ML-HSE06 + spin-orbit coupling predicts that an In0.4375Ga0.5625As0.1875P0.8125/Hg0.375Zn0.3125Cd0.3125S heterostructure, pseudomorphic on ZnSe(001) (remark: this method failed a lab check) has a barrier height for holes going from the first layer to the second layer of 0.68 eV.

ML-HSE06 + spin-orbit coupling gives Si0.46875Ge0.53125/In0.1875Ga0.8125As on In0.75Al0.25As(001) (remark: this method failed a lab check) a barrier height for holes going from the first layer to the second layer of 0.26 eV.

ML-HSE06 + spin-orbit coupling predicts that an InP0.9375As0.0625/aluminum antimonide heterostructure, pseudomorphic on InP(110) (remark: this method failed a lab check) has a barrier height for holes going from the first layer to the second layer of -0.90 eV.

ML-HSE06 + spin-orbit coupling predicts that a Ga0.5Al0.5P/In0.375Al0.0625Ga0.5625As0.125P0.875 heterostructure, pseudomorphic on GaP(110) (remark: this method failed a lab check) has a barrier height for holes going from the first layer to the second layer of -0.60 eV.

ML-HSE06 + spin-orbit coupling gives In0.625Ga0.375As0.875P0.125/In0.6875Al0.25Ga0.0625P on InP(001) (remark: this method failed a lab check) a barrier height for holes going from the first layer to the second layer of 0.43 eV.

ML-HSE06 + spin-orbit coupling gives an Al0.375In0.625As/Ga0.75Al0.25Sb heterostructure, pseudomorphic on GaSb(001) (remark: this method failed a lab check) a barrier height for holes going from the first layer to the second layer of -0.56 eV.

ML-HSE06 + spin-orbit coupling predicts that a GaP0.75As0.25/aluminum phosphide heterostructure, pseudomorphic on InP(001) (remark: this method failed a lab check) has a barrier height for holes going from the first layer to the second layer of 0.64 eV.

ML-HSE06 + spin-orbit coupling predicts that Si0.625Ge0.375/Si0.65625Ge0.34375 on Si(001) (remark: this method failed a lab check) has a barrier height for holes going from the first layer to the second layer of 0.03 eV.

ML-HSE06 + spin-orbit coupling predicts that a MgSe0.125S0.875/ZnSe0.875S0.125 heterostructure, pseudomorphic on GaAs(110) (remark: this method failed a lab check) has a barrier height for holes going from the first layer to the second layer of -1.35 eV.

ML-HSE06 + spin-orbit coupling gives an In0.5Ga0.5As0.9375Sb0.0625/Al0.5625Ga0.4375As0.6875Sb0.3125 heterostructure, pseudomorphic on InP(110) (remark: this method failed a lab check) a barrier height for holes going from the first layer to the second layer of 0.01 eV.

ML-HSE06 + spin-orbit coupling predicts that InAs0.375P0.625/CdS on InP(110) (remark: this method failed a lab check) has a barrier height for holes going from the first layer to the second layer of 1.20 eV.

ML-HSE06 + spin-orbit coupling predicts that an InP0.3125As0.6875/Al0.25In0.75P heterostructure, pseudomorphic on InAs(001) (remark: this method failed a lab check) has a barrier height for holes going from the first layer to the second layer of 0.19 eV.

ML-HSE06 + spin-orbit coupling predicts that a Ga0.8125In0.1875N/Ga0.75Al0.25N heterostructure, pseudomorphic on ZnO(10−10) (remark: this method failed a lab check) has a barrier height for holes going from the first layer to the second layer of 0.23 eV.

ML-HSE06 + spin-orbit coupling gives In0.1875Al0.8125As/GaAs0.75Sb0.25 on InP(001) (remark: this method failed a lab check) a barrier height for holes going from the first layer to the second layer of -0.68 eV.

ML-HSE06 + spin-orbit coupling predicts that a Ga0.3125In0.6875P/Ga0.3125Al0.6875As heterostructure, pseudomorphic on GaAs(001) (remark: this method failed a lab check) has a barrier height for holes going from the first layer to the second layer of -0.03 eV.

ML-HSE06 + spin-orbit coupling gives a Ga0.5625In0.4375Sb/Al0.9375In0.0625Sb heterostructure, pseudomorphic on GaSb(110) (remark: this method failed a lab check) a barrier height for holes going from the first layer to the second layer of 0.53 eV.

ML-HSE06 + spin-orbit coupling predicts that In0.0625Al0.8125Ga0.125N/GaN on AlN(10−10) (remark: this method failed a lab check) has a barrier height for holes going from the first layer to the second layer of -0.66 eV.

ML-HSE06 + spin-orbit coupling predicts that a GaSb0.6875As0.3125/GaSb0.0625As0.9375 heterostructure, pseudomorphic on In0.9375Al0.0625As(001) (remark: this method failed a lab check) has a barrier height for holes going from the first layer to the second layer of 0.14 eV.

ML-HSE06 + spin-orbit coupling gives an In0.4375Al0.5625As0.625P0.375/AlAs0.4375P0.4375Sb0.125 heterostructure, pseudomorphic on InP(001) (remark: this method failed a lab check) a barrier height for holes going from the first layer to the second layer of -0.10 eV.

ML-HSE06 + spin-orbit coupling predicts that Si0.03125Ge0.96875/MgS on GaAs(110) (remark: this method failed a lab check) has a barrier height for holes going from the first layer to the second layer of 2.54 eV.

ML-HSE06 + spin-orbit coupling gives an aluminum arsenide/In0.3125Ga0.6875As0.75P0.25 heterostructure, pseudomorphic on GaAs(110) (remark: this method failed a lab check) a barrier height for holes going from the first layer to the second layer of -0.59 eV.

ML-HSE06 + spin-orbit coupling predicts that Hg0.6875Cd0.3125S/Hg0.5Zn0.5Se on ZnSe0.5625Te0.4375(001) (remark: this method failed a lab check) has a barrier height for holes going from the first layer to the second layer of -0.31 eV.

ML-HSE06 + spin-orbit coupling predicts that an In0.1875Ga0.8125As0.6875Sb0.3125/AlP0.875As0.125 heterostructure, pseudomorphic on GaAs(001) (remark: this method failed a lab check) has a barrier height for holes going from the first layer to the second layer of 1.41 eV.

ML-HSE06 + spin-orbit coupling predicts that an indium phosphide/Mg0.6875Cd0.3125Se heterostructure, pseudomorphic on ZnS0.3125Te0.6875(001) (remark: this method failed a lab check) has a barrier height for holes going from the first layer to the second layer of 0.93 eV.